Rough figures, taken from calculations and perturbed at random

Formula	Space group	Case	Method	Remark	Result
Si-I	-	vacant silicon site beside platinum in place of one silicon atom	approximate HSE06	the host may rearrange around v_Si(-2)	binding energy with the Fermi level at the conduction band's bottom 3.95 eV
monoclinic HfO2	P21/c	S at a site normally held by O next to one N atom in an interstitial position	approximate HSE06	S_O–N_i(0) can rearrange into a lower defect; S_O–N_i can rearrange into a lower defect; N_i can rearrange into a lower defect; a level of S_O–N_i may be missing	charge-neutral pair binding energy 0.87 eV
wurtzite ZnO	P63mc	Cu on Zn's site next to a vacancy of Zn	approximate HSE06	-	thermodynamic charge transition level (+1/0) from the valence band 0.71 eV
Al2O3	-	vacancy-mediated Ga_Al (V_Al partner) in charge state -3, θ-phase	approximate r2SCAN	-	migration barrier (along [0 1 0]) 2.25 eV
wurtzite GaN	-	B on Ga's site next to Sc on Ga's site	approximate HSE06	-	pair binding energy for a Fermi level at mid-gap 0.3 eV
GaAs	-	0 state of S(i), zinc-blende	approximate r2SCAN	-	long-range migration barrier (in all three dimensions) 0.77 eV
quartz (SiO2)	P3221	Si vacancy	approximate HSE06	the host may rearrange around v_Si(-2); v_Si(-3) may not be converged	-2/-3 level, VBM-referenced 5.13 eV
SiC	-	Au atom at an interstitial site with charge -1, 4H	approximate r2SCAN	-	migration barrier (within the (0 0 1) plane) 1.18 eV